These calculated values have been blurred a little, so none is exact.

The unrelaxed work of adhesion obtained with approximate r²SCAN for the Ta₃Re–a-Al₂O₃ interface (remark: a learned potential made the glass) is about 3.1 J/m2.
Density functional theory with approximate r²SCAN puts the unrelaxed work of adhesion for the Nb₃Sc–a-SiO₂ interface (remark: a learned potential made the glass) at 3.09 J/m2.
Entry for the Sb(011̄2)/monolayer GaTe contact: approximate r2SCAN+rVV10 rigid work of separation = 0.54 J/m2.
Property: rigid work of separation; system: monolayer MoSSe (Se side down) on Ag(111); approximate r2SCAN+rVV10 value: 0.56 J/m2.
For largely disordered CaCr on amorphous ZrO2 with 2 O/nm² between them (remark: a learned potential made the glass), the unrelaxed work of adhesion expected from approximate r²SCAN is about 4.0 J/m2.
With the approximate r²SCAN functional, the unrelaxed work of adhesion for crystalline Pt3Nb on amorphous ZrO2 with 7 O/nm² between them (remark: a learned potential made the glass) works out to about 3.5 J/m2.
